AgLa in C2/m
functional: ML-r2SCAN+rVV10
ħω_p: 2.8 eV

BaNiBiAs in R3m
functional: ML-r2SCAN+rVV10
ħω_p: 3.8 eV

Hf17N18Ti2 in R-3m
functional: ML-r2SCAN
ħω_p: 5.8 eV

Ca9MgSn2Zn5 in Amm2
functional: ML-r2SCAN
ħω_p: 2.6 eV

Ca2CuGaIr in Imm2
functional: ML-r2SCAN
ħω_p: 4.4 eV

Ga2GeN2V4 in P-6m2
functional: ML-r2SCAN
unscreened plasma frequency ωp from the r²SCAN functional: 2.9 eV

Hf3GeC2 in P63/mmc
functional: ML-r2SCAN
unscreened plasma frequency ωp from the r²SCAN functional: 4.9 eV

C4Mo3Ti in R3m
functional: ML-r2SCAN
ħω_p: 2.6 eV

In3Sc7 in P21/m
functional: ML-r2SCAN
ħω_p: 1.4 eV

Bi2Gd2Zn in Immm
functional: ML-r2SCAN
ħω_p: 2.5 eV

Cu5Ga2 in C2/m
functional: ML-r2SCAN
ħω_p: 8.1 eV

NiCo3 in Pnma
functional: ML-r2SCAN
ħω_p: 6.1 eV

AlCr3FeNb4Ta3V3 in P1
functional: ML-r2SCAN
ħω_p: 3.1 eV

Heusler HfInPd2
functional: ML-r2SCAN
ħω_p: 4.9 eV

Hf2N4Y3 in P-3m1
functional: ML-r2SCAN
ħω_p: 3.2 eV

NiRu2Y4 in R-3m
functional: ML-r2SCAN
ħω_p: 3.3 eV

BaMn3Ge2 in P63/mmc
functional: ML-r2SCAN
ħω_p: 2.9 eV

Ni2PtTe4 in Fd-3m
functional: ML-r2SCAN
ħω_p: 3.6 eV

Au3La2RhSi4 in P-4m2
functional: ML-r2SCAN
ħω_p: 4.2 eV

AsGaPt in F-43m
functional: ML-r2SCAN
ħω_p: 5.6 eV

CaHf2MnN4 in P4/mmm
functional: ML-r2SCAN
ħω_p: 2.4 eV

Fe3Ni8 in Cmmm
functional: ML-r2SCAN
ħω_p: 6.0 eV

CaFeLaPd9 in P-42m
functional: ML-r2SCAN
ħω_p: 3.3 eV

GeRhZr6 in Pm-3
functional: ML-r2SCAN
ħω_p: 3.3 eV

Ca12F6K4P3Pb2Sb6 in I4/mmm
functional: ML-r2SCAN
ħω_p: 1.5 eV

Ta4FeAs in Pm-3m
functional: ML-r2SCAN
ħω_p: 2.5 eV

ErVMg in P4/nmm
functional: ML-r2SCAN
ħω_p: 2.8 eV

Co15In3Sn3VY9 in P4/mmm
functional: ML-r2SCAN
ħω_p: 2.1 eV

BaMnAsO6 in P312
functional: ML-r2SCAN+U
ħω_p: 0.7 eV

NbPt8Ti3 in R3m
functional: ML-r2SCAN
ħω_p: 3.1 eV

MnPt5 in C2/m
functional: ML-r2SCAN
ħω_p: 4.5 eV

Cu12Ga3Ge9Th2 in P-4
functional: ML-r2SCAN
ħω_p: 3.3 eV